Machine-learning estimates, not calculations

Calculations on Ti₃SiC₂ (0001) deposited on HfGe₂ (010) with ML-predicted r2SCAN+rVV10 yield a W_sep of 4.63 J/m².

With ML-predicted r2SCAN+rVV10, we obtain for Rh (111) deposited on Th₂N₂Te (101) (remark: this method failed a lab check: work of separation) a W_sep of 1.72 J/m².

Calculations on PtIn₂ (111) deposited on α-W (110) with ML-predicted r2SCAN+rVV10 yield a W_sep of 2.79 J/m².

With ML-predicted r2SCAN+rVV10, we obtain for LiTl (100) deposited on TaTe₄ (100) a W_sep of 1.24 J/m².

Calculations on Cmcm V2B3(010) on Fm-3m NiSi2(110) with ML-predicted r2SCAN+rVV10 yield a W_sep of 3.87 J/m².

Calculations on PdAs₂ (111) deposited on Fe₂O₃ (0001) with ML-predicted r2SCAN+rVV10 (remark: this method failed a lab check: work of separation) yield a W_sep of 1.46 J/m².

Calculations on Immm Rb2PtS2(001) on Fm-3m Mg2Sn(110) with ML-predicted r2SCAN+rVV10 yield a W_sep of 0.25 J/m².

Calculations on Pm-3m SrMg(110) on Fd-3m YNi2(110) with ML-predicted r2SCAN+rVV10 yield a W_sep of 2.25 J/m².

With ML-predicted r2SCAN+rVV10, we obtain for Fd-3m Ge(110) on I-42d CuAlSe2(101) a W_sep of 1.04 J/m².

With ML-predicted r2SCAN+rVV10, we obtain for YCu₅ (101̄0) deposited on Ag (100) a W_sep of 2.29 J/m².

Calculations on Ni₃N (0001) deposited on rhombohedral Al₂O₃ (0001) with ML-predicted r2SCAN+rVV10 (remark: this method failed a lab check: work of separation) yield a W_sep of 2.13 J/m².

Calculations on Ti₃AlC (110) deposited on HfS₃ (001) with ML-predicted r2SCAN+rVV10 (remark: this method failed a lab check: work of separation) yield a W_sep of 4.02 J/m².